Surrogate-model predictions

When Si at a site normally held by O paired with K at an interstitial site at nearest-neighbour distance in InGaZnO4 (P2/m) (an ordered alloy) is calculated with ML-HSE06, the binding energy (positive if they attract) (Si_O(0) + K_i(+1) → Si_O–K_i(+1)) is 0.35 eV.

When a nearest-neighbor pair of the As vacancy and Mn replacing a B atom in zinc-blende BAs is calculated with ML-HSE06, the energy gain upon Mn_B(0) + v_As(-1) → Mn_B–v_As(-1) is 2.01 eV.

When In on Ge's site next to Sb on Si's site in zinc-blende SiGe (an ordered alloy) is calculated with ML-predicted HSE06, the pair binding energy (In_Ge(-1) + Sb_Si(+1) → In_Ge–Sb_Si(0)) is 0.5 eV.

When a complex of substitutional P on the O site and one As atom in place of a host Si atom at nearest-neighbour separation in α-quartz SiO2 is calculated with ML-estimated HSE06, the fixed-charge binding energy (q = +3) is 0.18 eV.

We ran ML-predicted HSE06 on a P_Ti substitution next to a Zn_Sr substitution in antiferrodistortive SrTiO3 and found that its fixed-charge binding energy (q = -1) is 0.23 eV.

When a nearest-neighbor pair of an extra, interstitial Hf atom and a Nb atom occupying a Hf site in monoclinic HfO2 (P21/c) is calculated with ML-HSE06, the reaction energy gain for Nb_Hf(-1) + Hf_i(-1) → Nb_Hf–Hf_i(-2) is 1.04 eV.

We ran ML-predicted HSE06 on Sn on Al's site next to a vacancy of Al in wurtzite AlN and found that its pair binding energy (Sn_Al(+1) + v_Al(0) → Sn_Al–v_Al(+1)) is 0.37 eV.

When Mg on Si's site next to Y on Si's site in β-Si3N4 is calculated with estimated HSE06, the complex binding energy for total charge 0 is 1.19 eV.

When the P_N-Se_N pair in wurtzite GaN (P63mc) is calculated with surrogate HSE06, the charge-conserving binding energy for P_N(0) + Se_N(+1) → P_N–Se_N(+1) is -0.02 eV.

We ran surrogate HSE06 on a Ni_i interstitial beside an extra, interstitial H atom in ZnTe (F-43m) and found that its binding energy (positive if they attract) (H_i(-1) + Ni_i(0) → H_i–Ni_i(-1)) is 0.38 eV.

When the Cl_S-Fe_Mo pair in bulk 2H-MoS2 is calculated with ML-HSE06, the charge-conserving binding energy for Cl_S(0) + Fe_Mo(0) → Cl_S–Fe_Mo(0) is 0.14 eV.

We ran ML-predicted HSE06 on the nearest-neighbour configuration of the Li_In substitutional defect and the S_P substitutional defect in cubic InP (F-43m) and found that its binding energy evaluated at the valence band's top is 0.65 eV.

We ran ML-estimated HSE06 on the Li_i-N_i pair in wurtzite BeO (P63mc) and found that its binding energy evaluated at the valence band's top is -1.39 eV.

We ran surrogate HSE06 on a C_O substitution paired with a beryllium interstitial in β-Ga2O3 (C2/m) and found that its stabilization energy of the pair in C_O(0) + Be_i(+2) → C_O–Be_i(+2) is 0.23 eV.

When Ga occupying one O site directly beside an extra Cu atom between lattice sites in wurtzite ZnO is calculated with ML-predicted HSE06, the fixed-charge binding energy for Ga_O(-1) + Cu_i(+1) → Ga_O–Cu_i(0) is 1.08 eV.

We ran surrogate HSE06 on the 1NN complex of W occupying one Zr site with one C atom in place of a host O atom in monoclinic ZrO2 and found that its pair binding energy at total charge 0 is 2.79 eV.

We ran surrogate HSE06 on a complex of H replacing a Ge atom and Se replacing a Ge atom in germanium and found that its Fermi-level-dependent binding energy at the conduction band's bottom is 1.67 eV.

We ran ML-estimated HSE06 on N on O's site next to S on O's site in hexagonal La2O3 and found that its binding energy (positive if they attract) (Fermi level at mid-gap) is 0.22 eV.

We ran ML-estimated HSE06 on Al on Si's site next to Zn on Si's site in diamond cubic Si (Fd-3m) and found that its binding energy (positive if they attract) (Fermi level at the valence band's top) is 1.16 eV.

When Ag on Cd's site next to Sb on Cd's site in zinc-blende CdTe is calculated with surrogate HSE06, the binding energy for E_F pinned at mid-gap is 0.34 eV.

When the Ni_i defect immediately neighbouring the B vacancy in h-BN (P63/mmc) is calculated with surrogate HSE06, the binding energy of the pair in charge state -1 is 5.2 eV.

When K substituting for In and S on the O sublattice on neighbouring sites in bixbyite In2O3 (Ia-3) is calculated with estimated HSE06, the binding energy (positive if they attract) (K_In(-2) + S_O(+2) → K_In–S_O(0)) is 2.21 eV.

We ran ML-predicted HSE06 on the first-neighbour pair formed by substitutional Sc on the Mg site and an extra Mn atom between lattice sites in rock-salt MgO and found that its binding energy (positive if they attract) (Sc_Mg(0) + Mn_i(-1) → Sc_Mg–Mn_i(-1)) is 0.78 eV.

When the Ga_Ca-V_F complex in CaF2 (Fm-3m) is calculated with estimated HSE06, the pair binding energy for a Fermi level at the conduction band's bottom is 1.14 eV.

We ran ML-HSE06 on the nearest-neighbour configuration of the Al_W substitutional defect and F at an interstitial site in bulk 2H-WS2 and found that its complex binding energy with E_F at mid-gap is -0.33 eV.

We ran ML-predicted HSE06 on one Y atom in place of a host Hf atom with the C-on-O substitution as its nearest neighbour in HfSiO4 (I41/amd) and found that its complex binding energy, C_O(-1) + Y_Hf(-1) → C_O–Y_Hf(-2) is -0.52 eV.

When the Hf_Zn-Sc_Zn complex in zinc-blende ZnS (F-43m) is calculated with ML-estimated HSE06, the binding energy of the complex formed via Hf_Zn(0) + Sc_Zn(+1) → Hf_Zn–Sc_Zn(+1) is 0.38 eV.

We ran surrogate HSE06 on Ge on Al's site next to interstitial Mn in alpha-Al2O3 and found that its binding energy evaluated at the valence band's top is -1.81 eV.

We ran ML-estimated HSE06 on Mn on Ga's site next to N on As's site in ZB GaAs and found that its binding energy (positive if they attract) (Fermi level at the conduction band's bottom) is 0.37 eV.

When the F_C-F_C complex in 4H-SiC is calculated with ML-estimated HSE06, the E_B (neutral) is 2.36 eV.

When a nearest-neighbor pair of a sodium interstitial and substitutional niobium on the tungsten sublattice in 2H-WSe2 (P63/mmc) is calculated with ML-predicted HSE06, the defect-pair binding energy for Nb_W(-1) + Na_i(+1) → Nb_W–Na_i(0) is 0.38 eV.

We ran estimated HSE06 on one Sr atom in place of a host La atom paired with Y at a site normally held by Al at nearest-neighbour distance in rhombohedral perovskite LaAlO3 and found that its neutral complex dissociation energy is 0.32 eV.